ML-r2SCAN meta-GGA predicts that V(Rh)⁰ in La-Th-Rh compound LaThRh₆ (P4/mmm) (Rh-rich chemical potentials) has a defect formation energy of 0.88 eV. ML-r2SCAN meta-GGA predicts that V(Au)⁰ in LaAuGe₃ (lanthanum gold germanide) (I4mm) (Au-rich chemical potentials) has a defect formation energy of 0.78 eV. ML-r2SCAN meta-GGA predicts that V(N)⁰ in TaNi₂N₃ (tantalum nickel nitride) (Cm) (N-rich chemical potentials) has a defect formation energy of 1.05 eV. ML-r2SCAN meta-GGA predicts that V(Au)⁰ in Cu-Au-Ga compound CuAu₂Ga₂ (Cmc2₁) (Au-rich chemical potentials) has a defect formation energy of 0.57 eV.